Estimates, from a fitted model

# ML-estimated characteristic Debye temperature [K]; ML-estimated modulus of elasticity [gigapascals]; ML-estimated formation enthalpy [eV/atom]; ML-estimated Hill shear modulus [gigapascals]; ML-estimated heat conductivity [W/(m K)]
Er₀.₀₄Lu₀.₉₆: 180, 72, -0.12, 28.9, 12.6
BaFe₂SSe₂: 210, 46.6, -1.1, 17.7, 1.37
PrSi₂P: 400, 130, -0.8, 53, 9.7
Lu₀.₂₉Sc₀.₇₁MnSi: 430, 178, -0.66, 72, 4.03
La0.68Co0.32Ga (space group P4/mmm): 250, 87, -0.60, 33.2, 1.98
GeCd2 (space group Fm-3m): 230, 65, 0.01, 25.5, 17.6
Ir₃Sb₅Sc: 260, 155, -0.58, 60, 4.14
YEu2Ga2Ag10Rh2: 210, 83, -0.31, 31.0, 17.2
TeSi4 (space group Ccce): 320, 75, -0.06, 30.3, 7.4
Ta₄PPt: 300, 297, -0.62, 112, 7.7
CrCu₅: 340, 139, 0.07, 51, 43.1
Ga₁₃Te (space group Fm3̄c, no. 226): 240, 70, -0.10, 26.2, 22.8
Sr₂Mn₂BaAs₂O₂ (space group I4/mmm, no. 139): 250, 89, -1.8, 36.8, 2.13
Mg₅Al₂Si₀.₅₆P₀.₄₄: 420, 76, -0.19, 29.2, 21.5
TmSn3Au: 190, 73, -0.49, 26.4, 18.7
Ba₂EuAs₂: 190, 51, -1.4, 20.6, 1.29
Al₀.₄₃Co₁.₅₇: 410, 172, -0.23, 64, 33.8
Ni₃Bi₁.₉₉S₀.₀₁: 210, 93, -0.02, 34.0, 12.3
HO12Sb3Sr5: 390, 129, -2.5, 51, 1.68
YNi₄Ge₂: 370, 164, -0.57, 60, 9.3
Ca₃TiZn₂Si₂P₆O₂₀: 510, 112, -2.8, 42.6, 2.26
Ce₇Ir₃: 150, 49.0, -0.62, 18.0, 1.22
CaCo₁.₇₆As₂Ir₀.₁: 270, 112, -0.64, 44.6, 13.6
As2H16B2FeC6O6: 310, 22.3, -0.60, 8.8, 2.27